ML estimates (not calculations)

compound	symmetry	functional	result
K$_2$PO$_3$F	No. 62	ML-r²SCAN shifted to the HSE06 gap	linear absorption coefficient (direct transitions, 589 nm) 0 per μm
CoNiAg2	I4/mmm	ML-r2SCAN	interband imaginary permittivity ε″ at 0.5 eV 62